Formula	Symmetry	Functional	Resistivity at 300 K [μΩ cm]
Ni3CuZn4	Cmmm	ML-DFT (r2SCAN)	5.3
Co2 Pd4 Se9 Sn6 Te3	P21/m, no. 11	ML-DFT (r2SCAN)	102
WNiP	P-62m	ML-PBEsol with spin–orbit coupling	114
In1 Lu12 Te18	Pmn21, no. 31	ML-DFT (r2SCAN)	105
Mo4 N5 Sr1	I4/m, no. 87	ML-DFT (r2SCAN)	113
Ca2 Co1 La1 Sr1	P4/mmm, no. 123	ML-PBEsol with spin–orbit coupling	47
Ga3 Pt1	P42/mnm, no. 136	ML-DFT (r2SCAN)	55
Ni2 Si2 Ti1	I4/mmm, no. 139	ML-PBEsol with spin–orbit coupling	17.0
Cu3Bi	Pm-3m	ML-DFT (r2SCAN)	11.9
O3 Sc2 Zn8	P63/mcm, no. 193	ML-DFT (r2SCAN)	30.9
Zr6Co2N	C2/m	ML-DFT (r2SCAN)	104
Ni7 Rh3	C2/m, no. 12	ML-DFT (r2SCAN)	6.3
B1 Cu5 Hg2	Immm, no. 71	ML-DFT (r2SCAN)	11.2
Ti8Ga2C3N3	Fmm2	ML-DFT (r2SCAN)	38.6
Rh3 Ta1	P6122, no. 178	ML-DFT (r2SCAN)	16.0
Ba1 La1 Pd1 Rh1	Pmmn, no. 59	ML-DFT (r2SCAN)	40.1
P1 Re3	P-6m2, no. 187	ML-PBEsol with spin–orbit coupling	24.4
Cu1 Ge4 Hf2	Fm-3m, no. 225	ML-DFT (r2SCAN)	28.0
C5 Nb5 Sc1	C2/m, no. 12	ML-DFT (r2SCAN)	40.6
As2 Ca1 Cr2	I4/mmm, no. 139	ML-DFT-PBEsol	57
Ga2 Ge1 Mg1	I41/amd, no. 141	ML-DFT (r2SCAN)	25.0
Be3 Sr4	C2/c, no. 15	ML-DFT-PBEsol	56
Bi1 Ho2 Ni2	Cmmm, no. 65	ML-DFT-PBEsol	25.2
Cu2 Ti3 Zn1	I4mm, no. 107	ML-DFT (r2SCAN)	43.1
Bi2 Ge1 La5	Pbam, no. 55	ML-DFT (r2SCAN)	184
Bi2 Pt1	Pa-3, no. 205	ML-DFT (r2SCAN)	28.7
Co1 Ir7	I4/mmm, no. 139	ML-DFT-PBEsol	13.3
ZnInFeNiPt4	P21/m	ML-DFT (r2SCAN)	11.2
Bi1 Nb1 Ti6	Amm2, no. 38	ML-DFT-PBEsol	165
Sc2NbBeB5	P3m1	ML-DFT-PBEsol	10.2
Ba2 Mg1 Rh1	R3m, no. 160	ML-DFT (r2SCAN)	43.6
V2CP	P63/mmc	ML-DFT (r2SCAN)	20.2